Estimated by a model fitted to DFT

Task: estimate the ML-predicted r2SCAN result for the Sr–vacancy pair moving on the Zn sublattice in cubic zinc telluride (ZnTe) [F-43m] (zinc-blende, doubly negative).
Answer: migration barrier 1.66 eV

Task: estimate the surrogate HSE06 result for a nearest-neighbor Ag<sub>Al</sub>–Be<sub>Al</sub> pair in θ-aluminum(III) oxide [C2/m].
Answer: E<sub>b</sub> for neutral pair from neutral constituents (positive = bound) 0.65 eV

Q: What does surrogate HSE06 give for a nearest-neighbor Ga<sub>Si</sub>–C<sub>i</sub> pair in β-trisilicon tetranitride [P6<sub>3</sub>/m] (remark: shallow levels aren't counted)?
A: The (0/-1) acceptor level above the valence band is 2.9 eV.

Task: estimate the ML-predicted HSE06 result for a nearest-neighbor La<sub>B</sub>–Ta<sub>B</sub> pair in cubic boron monoarsenide [F-43m].
Answer: E<sub>b</sub> for La<sub>B</sub><sup>0</sup> + Ta<sub>B</sub><sup>+2</sup> -> (La<sub>B</sub>-Ta<sub>B</sub>)<sup>+2</sup> (positive = bound) 0.19 eV

Q: What does surrogate HSE06 give for O on N's site next to P on Al's site in wurtzite AlN [P63mc] (remark: shallow levels aren't counted)?
A: The (+3/+1) transition level above the valence band is 2.43 eV.

Q: What does ML-HSE06 give for a nearest-neighbor Si<sub>Ga</sub>–Cu<sub>i</sub> pair in monoclinic gallium sesquioxide?
A: The E<sub>b</sub> for neutral pair from neutral constituents (positive = bound) is 0.7 eV.

Task: estimate the surrogate HSE06 result for a nearest-neighbor Be<sub>i</sub>–N<sub>i</sub> pair in quartz (silicon(IV) oxide) [P3<sub>2</sub>21].
Answer: E<sub>b</sub> for Be<sub>i</sub><sup>+2</sup> + N<sub>i</sub><sup>0</sup> -> (Be<sub>i</sub>-N<sub>i</sub>)<sup>+2</sup> (positive = bound) 0.79 eV

Task: estimate the ML-HSE06 result for Fe on Al's site next to K on Al's site in zinc-blende AlAs [F-43m] (remark: shallow levels aren't counted).
Answer: (-1/-2) double acceptor level above the valence band 1.18 eV

Task: estimate the ML-HSE06 result for a nearest-neighbor Mo<sub>Ti</sub>–S<sub>O</sub> pair in rutile titanium(IV) oxide.
Answer: E<sub>b</sub> for Mo<sub>Ti</sub><sup>+2</sup> + S<sub>O</sub><sup>+6</sup> -> (Mo<sub>Ti</sub>-S<sub>O</sub>)<sup>+8</sup> (positive = bound) -0.79 eV

Q: What does ML-HSE06 give for a nearest-neighbor Ta<sub>Hf</sub>–W<sub>Hf</sub> pair in o-hafnium(IV) oxide [Pca2<sub>1</sub>]?
A: The E<sub>b</sub> for neutral pair from neutral constituents (positive = bound) is 0.24 eV.

Task: estimate the ML-predicted HSE06 result for Mo on Be's site next to Sc on Be's site in wurtzite BeO [P63mc] (remark: shallow levels aren't counted).
Answer: (+1/0) donor level above the valence band 6.89 eV

Task: estimate the ML-predicted r2SCAN result for Cu migration by the interstitial mechanism in SiC [P63mc] (4H, charge 0).
Answer: migration barrier 1.2 eV

Q: What does ML-estimated HSE06 give for In on La's site next to interstitial Cr in hexagonal La2O3 [P-3m1]?
A: The E<sub>b</sub> for neutral pair from neutral constituents (positive = bound) is 0.63 eV.

Q: What does ML-HSE06 give for a nearest-neighbor Na<sub>Cu</sub>–H<sub>i</sub> pair in cuprite (red copper oxide)?
A: The E<sub>b</sub> for neutral pair from neutral constituents (positive = bound) is 0.19 eV.

Q: What does ML-estimated HSE06 give for Cd on Si's site next to K on Zr's site in ZrSiO4 [I41/amd]?
A: The E<sub>b</sub> for Cd<sub>Si</sub><sup>-2</sup> + K<sub>Zr</sub><sup>-2</sup> -> (Cd<sub>Si</sub>-K<sub>Zr</sub>)<sup>-4</sup> (positive = bound) is -0.57 eV.

Q: What does ML-predicted HSE06 give for interstitial Cr next to interstitial H in wurtzite GaN [P63mc]?
A: The E<sub>b</sub> for Cr<sub>i</sub><sup>+1</sup> + H<sub>i</sub><sup>+1</sup> -> (Cr<sub>i</sub>-H<sub>i</sub>)<sup>+2</sup> (positive = bound) is 0.1 eV.

Task: estimate the ML-predicted HSE06 result for a nearest-neighbor Fe<sub>Ge</sub>–Si<sub>Ge</sub> pair in rutile germanium(IV) oxide.
Answer: E<sub>b</sub> for Fe<sub>Ge</sub><sup>-1</sup> + Si<sub>Ge</sub><sup>0</sup> -> (Fe<sub>Ge</sub>-Si<sub>Ge</sub>)<sup>-1</sup> (positive = bound) 0.1 eV

Q: What does ML-HSE06 give for interstitial Be next to interstitial C in α-SnO [P4/nmm]?
A: The E<sub>b</sub> for Be<sub>i</sub><sup>+2</sup> + C<sub>i</sub><sup>0</sup> + e⁻ -> (Be<sub>i</sub>-C<sub>i</sub>)<sup>+1</sup> (positive = bound) is 0.86 eV.

Q: What does ML-HSE06 give for a nearest-neighbor Ga<sub>In</sub>–Na<sub>In</sub> pair in bixbyite diindium trioxide (remark: shallow levels aren't counted)?
A: The (-1/-2) double acceptor level above the valence band is 1.31 eV.

Q: What does ML-r2SCAN give for Sb diffusing interstitially in cubic calcium difluoride (CaF<sub>2</sub>) [Fm-3m] (fluorite-type, triply positive)?
A: The migration barrier is 2.08 eV.

Q: What does surrogate HSE06 give for a nearest-neighbor La<sub>Zr</sub>–Sr<sub>Zr</sub> pair in monoclinic hafnium zirconate (HfZrO<sub>4</sub>) [Pc] (ordered arrangement of the alloy atoms) (remark: shallow levels aren't counted)?
A: The (-1/-3) transition level above the valence band is 1.43 eV.

Task: estimate the estimated HSE06 result for Be on B's site next to interstitial Ni in h-BN [P63/mmc].
Answer: E<sub>b</sub> for neutral pair from neutral constituents (positive = bound) 3.64 eV

Q: What does ML-predicted HSE06 give for a nearest-neighbor Pt<sub>Si</sub>–Cl<sub>i</sub> pair in elemental silicon-I (remark: shallow levels aren't counted)?
A: The (0/-1) acceptor level above the valence band is 0.93 eV.

Q: What does ML-predicted HSE06 give for Fe on Si's site next to S on Si's site in zinc-blende SiGe [F-43m] (an ordered alloy)?
A: The E<sub>b</sub> for neutral pair from neutral constituents (positive = bound) is 0.31 eV.

Q: What does estimated HSE06 give for a nearest-neighbor Ga<sub>Y</sub>–Ni<sub>Y</sub> pair in C-type yttrium sesquioxide (remark: shallow levels aren't counted)?
A: The (0/-1) acceptor level above the valence band is 1.66 eV.

Task: estimate the estimated HSE06 result for a nearest-neighbor Mn<sub>Ga</sub>–O<sub>As</sub> pair in CuAu-I ordered InGaAs<sub>2</sub> (ordered arrangement of the alloy atoms).
Answer: E<sub>b</sub> for E<sub>F</sub> at midgap (positive = bound) 0.78 eV

Task: estimate the surrogate HSE06 result for a nearest-neighbor C<sub>O</sub>–In<sub>Zn</sub> pair in wurtzite zinc monoxide [P6<sub>3</sub>mc] (remark: shallow levels aren't counted).
Answer: (+5/+3) transition level above the valence band 0.04 eV

Task: estimate the estimated HSE06 result for a nearest-neighbor K<sub>Ga</sub>–N<sub>As</sub> pair in zinc-blende gallium monoarsenide [F-43m].
Answer: E<sub>b</sub> for neutral pair from neutral constituents (positive = bound) 1.18 eV

Task: estimate the ML-estimated r2SCAN result for the Pt–vacancy pair moving on the C sublattice in cubic tantalum(IV) carbide (TaC) [Fm-3m] (rock-salt).
Answer: migration barrier 4.12 eV

Task: estimate the ML-predicted r2SCAN result for C migration by the interstitial mechanism in GaSb [F-43m] (zinc-blende, charge +2).
Answer: migration barrier 0.66 eV

Task: estimate the estimated HSE06 result for a nearest-neighbor Mo<sub>Ga</sub>–H<sub>i</sub> pair in zinc-blende gallium monophosphide [F-43m].
Answer: E<sub>b</sub> for Mo<sub>Ga</sub><sup>0</sup> + H<sub>i</sub><sup>-1</sup> -> (Mo<sub>Ga</sub>-H<sub>i</sub>)<sup>-1</sup> (positive = bound) 0.72 eV

Q: What does ML-predicted HSE06 give for Ge on Cd's site next to Ge on Cd's site in zinc-blende CdTe [F-43m]?
A: The E<sub>b</sub> for E<sub>F</sub> at the VBM (positive = bound) is -0.95 eV.